Ga0.1875In0.8125As/In0.0625Al0.8125Ga0.125As interface, (110) orientation, at the in-plane lattice constant of CdS by ML-HSE06+SOC (remark: this method failed a lab check) => valence band offset of the first layer with respect to the second layer 0.44 eV
Fr3Tl3Si3Po2S11 (P-1) by ML-r2SCAN+rVV10, averaged at 300 K => average hole effective mass 2.54 m₀
Cr6HfGe6 (No. 38) by ML-r²SCAN => incompressibility 96 GPa
AlGaN2 (100) [Pmc21] [wurtzite (11-20)]/Si2N2O (100) [Cmc21] junction by ML-r2SCAN+rVV10 with HSE06 band edges => valence band offset of the film with respect to the substrate 0.47 eV
In2ZnSc (No. 14) by ML-optB86b-vdW => formation energy per atom -0.34 eV per atom
amorphous Sr67Ni22Ti11 by ML-r²SCAN (remark: a learned potential made the glass) => density 3.37 g/cm³
Rh(001) on Li3PO4(110) (lithiophosphate structure) by ML-r2SCAN+rVV10 with HSE06 band edges => barrier height Φ_Bn 4.75 eV
Ir (111) in contact with C (111) (diamond structure) by ML-r2SCAN+rVV10 (remark: this method failed a lab check) => interfacial work of separation 2.42 J m-2
MgIr2 on AlGaSb2(001) by ML-r2SCAN with HSE06 band edges (remark: this method failed a lab check) => barrier height Φ_Bn 0.44 eV
amorphous Ti84Ga10W6 oxide by ML-r2SCAN with HSE06's shift (remark: a learned potential made the glass; this method failed a lab check) => estimated Tauc-plot optical bandgap 3.99 eV
Zn2ZrSi2 (No. 139) by ML-HSE06 => estimated electronic band gap 0.00 eV
Ti (0001) in contact with MgWO4 (010) (wolframite type) by ML-r2SCAN+rVV10 (remark: this method failed a lab check) => interfacial work of separation 2.49 J m-2
Ta3NpRb2B8O23 (No. 2) by ML-r²SCAN => lattice contribution to the thermal conductivity at 300 K (directional average, single isotope per element, r2SCAN + BTE) 1.82 W/m·K
MgSe0.625S0.375/In0.6875Al0.3125As0.6875P0.3125 interface, (001) orientation, at the in-plane lattice constant of InP by ML-HSE06+SOC (remark: this method failed a lab check) => valence band offset of the first layer with respect to the second layer -1.72 eV
a-Sb2Te3Se5 by ML-r2SCAN+rVV10 (remark: a learned potential made the glass) => energy of formation from the elements -0.02 eV per atom
InTi2 (0001) (No. 194) by ML-r²SCAN => work function φ 3.63 eV
Al6In17YO36 (No. 1) by ML-HSE06 => estimated electronic band gap 3.41 eV
single-layer BiOCl/Ir (111) interface by ML-r2SCAN+rVV10 with HSE06 band edges (remark: this method failed a lab check) => barrier height Φ_Bn 0.27 eV
a-Lu-S-Se-As (35 at.% S, 15 at.% Se and 14 at.% As, balance Lu) by ML-r2SCAN+rVV10 (remark: a learned potential made the glass) => energy of formation from the elements -1.63 eV per atom
Au (111) [Fm-3m]/CaCO3 (0001) [R-3c] by ML-r2SCAN+rVV10 with HSE06 band edges (remark: this method failed a lab check) => barrier height Φ_Bn 4.61 eV
Be4SiCN4O2 (No. 194), temperature: 300 by ML-r2SCAN+rVV10 => lattice contribution to the thermal conductivity at 300 K (directional average, single isotope per element, r2SCAN + BTE) 94 W/m·K
amorphous magnesium bismuth titanium oxide (Mg0.51Bi0.34Ti0.15O1.32) by ML-r2SCAN+rVV10 (remark: a learned potential made the glass) => density 5.87 g/cm³
Si (100)–NbSn2 interface, with segregated F by ML-r2SCAN with HSE06 band edges (remark: this method failed a lab check) => barrier height Φ_Bn 0.51 eV
P63/mmc GaS(0001) on Fm-3m KCl(110) by ML-r2SCAN+rVV10 with HSE06 band edges => valence band offset of the film with respect to the substrate 1.28 eV